compound & space group & theory & electron mass m* in the basal (ab) plane [mₑ] \\
\hline
RaZnSnF$_6$ & P3 & ML-r2SCAN & 0.84 \\
Ag$_4$ZrTe$_4$ & I$\bar{4}$2m & ML-r2SCAN & 0.85 \\
Cs3OI & P63/mmc & ML-r²SCAN+rVV10 & 0.38 \\
GaCrTe$_3$Se$_8$ & R3m & ML-r2SCAN & 0.36 \\
Cs$_5$LiO$_2$Te & P4/mmm & ML-r²SCAN+rVV10 & 0.43 \\
Cs4PbI6 & R-3c & ML-r²SCAN+rVV10 & 1.62 \\
Tl$_2$PbMo$_2$O$_8$ & R$\bar{3}$m & ML-r2SCAN & 1.86 \\
Y$_2$Mn$_2$O$_3$Se$_2$ & I4/mmm & ML-r2SCAN & 0.83 \\
NH4PdI3 & P-4m2 & ML-r2SCAN & 0.41 \\
RbSeF$_6$ & R$\bar{3}$m & ML-r2SCAN & 6.7 \\
RbRhSeS & R3m & ML-r2SCAN & 0.37 \\
LiYCr$_2$O$_8$ & I$\bar{4}$m2 & ML-r2SCAN & 1.46 \\
Ba$_2$H$_2$Te & I4/mmm & ML-r2SCAN & 0.44 \\
KMgSbCl6 & P312 & ML-r²SCAN+rVV10 & 1.64 \\
KP$_3$O$_8$ & P$\bar{3}$ & ML-r2SCAN & 0.58 \\
Co$_3$O$_2$F$_5$ & P4/mbm & ML-r²SCAN+U & 14.1 \\